Approximate values: calculated results with some random noise added.

For BeSe (100) with an AgScO2 (01-12) overlayer, the approximate r2SCAN+rVV10 with HSE06 band edges barrier height for electrons going from BeSe to AgScO2 is about -0.92 eV.
The approximate HSE06 + spin-orbit coupling data give the barrier height for electrons going from Al0.5625Ga0.4375P to In0.0625Ga0.9375P for the Ga0.4375Al0.5625P/Ga0.9375In0.0625P heterojunction grown on GaP(001) as 0.31 eV.
The approximate r2SCAN meta-GGA prediction for the acceptor ionization energy (0/-1) of Sc on Mg's site next to a vacancy of O in MgO (Fm-3m) (remark: at or just beyond a band edge in HSE06) is 5.74 eV.
The predicted energy of partitioning from InP into In0.5Ga0.5As for substitutional S on the As or P site at the In0.5Ga0.5As/InP(001) heterointerface (1.43×10¹⁴ atoms/cm²), using approximate HSE06 hybrid DFT, is 0.0 eV.
In the approximate r2SCAN meta-GGA description of Va(Au)-mediated Ru(Au) diffusion in fcc gold, the monovacancy formation energy is about 0.41 eV.
Entry for Sn migration by the interstitial mechanism in Y2O3 (Ia-3, bixbyite, charge +4): approximate r2SCAN meta-GGA migration barrier for 3D percolation = about 1.76 eV.
